Cs2CaI2Br2 (I4/mmm) by ML-r²SCAN+rVV10 -> m_h 2.64 m_e
KP8Ir2Pt2Au (I-42d), B on P's site by ML-HSE06 (remark: further charges may be stable) -> (0/-) thermodynamic transition level above the valence band edge 0.14 eV
Ti3SiC2 on a CdTe (110) substrate by ML-r2SCAN -> interfacial energy per unit area (γ_int) -0.59 J/m²
monoclinic Ba3Al3N5 (C2/c) by ML-r2SCAN (remark: without LO-TO splitting) -> highest-frequency Γ mode without LO–TO splitting 763 1/cm
orthorhombic Gd2GaSbO7 (Imma) by ML-r2SCAN -> formation energy from the elements -2.77 eV per atom
monoclinic La6Ti3Al4Zn5 (Cm) by ML-PBEsol -> bulk modulus B 62 GPa
melt-quenched amorphous Ta2O5-TiO2-Nb2O5 (29.3 mol% Ta2O5 and 13.6 mol% Nb2O5, balance TiO2) by ML-r²SCAN+rVV10 (remark: a learned potential made the glass) -> mass per unit volume 5.71 g/cc
V (Pm-3n), dilute Ir solute by ML-r2SCAN -> ΔH_sol (elemental solute reference) -2.15 eV
monoclinic ordered AlIn0.5Ga0.5S3 (Cm) by ML-HSE06 -> high-frequency dielectric constant ε_∞ 5.05
monoclinic MnSiS4 (C2/m) by ML-r²SCAN+rVV10 and HSE06 -> high-frequency dielectric constant ε_∞ 9.9
monoclinic MnSn2O2Br2 (C2/m), at 300 K by ML-r²SCAN+U -> isotopically pure κ_ph 2.16 W m-1 K-1
trigonal LaTiTaO6 (10-11) surface (P-31m), from the bulk band edges by ML-HSE06 -> IP 8.12 eV
monoclinic ordered Ba0.5Ca0.5Zn2SbAs (Cm), at 300 K by ML-r2SCAN -> isotopically pure κ_ph 1.55 W m-1 K-1
amorphous La48Hf36Ti16 oxide by ML-r²SCAN+rVV10 (remark: a learned potential made the glass) -> E 102 GPa
Si0.78125Ge0.21875/Si0.875Sn0.125 on Si0.4375Ge0.5625(001) by ML-HSE06 + SOC (remark: this method failed a lab check) -> conduction band offset E_c(Si0.875Sn0.125) − E_c(Si0.78125Ge0.21875) 0.11 eV
AgNbO3/PbTiO3 on SrTiO3(001) by an ML model of a dielectric-dependent hybrid + SOC (remark: this method failed a lab check) -> conduction band offset E_c(PbTiO3) − E_c(AgNbO3) 0.46 eV